monoclinic Cs₄AuHCl₂ in P2/m / ML-r2SCAN+rVV10 / hole mass 4.0 m_e
film of FeNi₃(100) on LaSF(001), coincidence cell 2 / ML-r2SCAN+rVV10 (remark: this method failed a lab check) / work of separation 2.01 J/m²
Cu2AlBS4 in I-4, Mg on Al's site / ML-r2SCAN with HSE06 band edges (remark: further charges may be stable) / transition level above valence band (0/-1) 0.27 eV
rhombohedral AlSiTe₃ in R3̄, neutral Vac_{Te}, Te-rich / ML-r2SCAN+rVV10 / formation energy 1.91 eV
trigonal NaMgHgSbTe in P3m1 / ML-r2SCAN+rVV10 / shear modulus 15.8 GPa
hexagonal RaReH₉ in P6₃/mmc / ML-DFT-HSE06 / electronic permittivity 3.41
F-43m GaAs(100) on P63mc CdSe(11-20) / ML-r2SCAN+rVV10 with HSE06 band edges / valence offset (film less substrate) 0.88 eV
LiTi2N3 in P-3m1, neutral N vacancy, N-rich / ML-DFT-r2SCAN / formation energy 2.20 eV
monoclinic ScTaTi₄Ga₄Fe₂ in Pm / ML-DFT-r2SCAN / formation energy -0.38 eV/atom
MgSb2TeSe2S in Pnma, (101) surface / ML-r2SCAN+rVV10 / ionization energy 5.27 eV
monoclinic BaCaHf₄Zr₂P₆O₂₉ in P2₁/c / ML-DFT-r2SCAN (remark: without LO-TO splitting) / highest zone-center phonon frequency 1187 cm-1
RbErBeCl6 in P21 / ML-r2SCAN+rVV10 (remark: without LO-TO splitting) / highest zone-center phonon frequency 626 cm-1
monoclinic Sm₂Cr₂BSeS₆ in C2, pair of S_Sm and Sm_S antisite defects, charge: 0 / ML-DFT-r2SCAN / energy to exchange two nearby atoms 5.22 eV
Au(001)/rock salt-type TiN(001) / ML-r2SCAN+rVV10 (remark: this method failed a lab check) / work of separation 1.80 J/m²
amorphous SiO₂/HfO₂ interface modified by an oxide layer of 75 at.% Ge and 25 at.% Eu on a cation basis / ML-DFT-r2SCAN (remark: a learned potential made the glass; this method failed a lab check; the HfO2 is largely crystalline) / threshold shift -0.176 V
orthorhombic YZrNi₂ in Amm2, (111) face / ML-DFT-PBEsol / work function 3.56 eV
film of Ga₂Te₅(100) on NiAl(110) / ML-r2SCAN+rVV10 (remark: this method failed a lab check) / work of separation 1.11 J/m²
rhombohedral Li₄BaAs₂ in R3̄m, (0001) face / ML-r2SCAN+rVV10 / ionization energy 3.09 eV
LaIr2Mg in Pnma / ML-DFT-r2SCAN / shear modulus 37.1 GPa
LaGa4Si5Pd17 in Amm2 / ML-DFT-r2SCAN / shear modulus 49.0 GPa
Y3Zn2AgPt13W in Amm2 / ML-DFT-r2SCAN / plasma frequency 3.11 eV
a-Si₃₅.₅Al₁.₉O₄₀.₁N₂₂.₅ / ML-DFT-HSE06 (remark: a learned potential made the glass) / estimated gap with tail states 4.69 eV
Zr2AuAlSb2 in I-42d, (110) surface / ML-DFT-r2SCAN / ionization energy 4.50 eV
amorphous zinc-selenium-sulfur (5 at.% Zn, 75 at.% Se and 20 at.% S) / ML-r2SCAN with HSE06's shift (remark: a learned potential made the glass; this method failed a lab check) / estimated Tauc gap 1.52 eV